Estimates only: a machine-learned model predicted what each named method would give, and no value below is a calculation or measurement. Some random noise has been added.

The vacancy-dopant cluster binding energy (amount by which the neutral cluster lies below all its isolated neutral parts) obtained with surrogate HSE06 for the vacancy-dopant cluster Ga3NV in silicon is 5.9 eV.
Checked the surrogate r2SCAN+rVV10 film-substrate work of separation (including relaxation, with the impurity remaining on the surface where it is more stable) for the Pt(111)-on-B-ended aluminium diboride-type TiB2(0001) interface carrying 3.6 atoms/nm² of B (remark: this method has passed no lab check, and failed one on pairs that react) and got 3.8 J/m2.
If surrogate HSE06 is used for the Zn interstitial held at a vacancy decorated with one C on adjacent substitutional sites in Ge (Fd-3m), the resulting interstitial binding energy (relative to the existing neutral cluster and a distant neutral interstitial, positive if bound) is about 4.86 eV.
Next is Au(111) on corundum-type Ga2O3(11-20) with N at 3.9 atoms per nm² between them (remark: this method failed a lab check: a work of adhesion's change between two substrates), where surrogate r2SCAN+rVV10 puts the work of separation (relaxed, with the impurity staying on whichever surface gives the lower energy) at 0.6 J/m².
[surrogate HSE06] The pairing energy (isolated neutral defects minus neutral pair, positive if bound) for Na at an interstitial site next to interstitial Cu in Ga2O3 is 0.8 eV.
Turning to a single Co interstitial in the first coordination shell of the Ag_i defect in AlAs, the surrogate HSE06 neutral binding energy (referenced to the two isolated neutral defects, positive if pairing is favoured) amounts to 0.9 eV.
The predicted binding energy (energy released when two neutral defects form a neutral pair) for the 1NN complex of the H_i defect with a single In atom replacing B in cubic BN, using surrogate HSE06, is 1.0 eV.
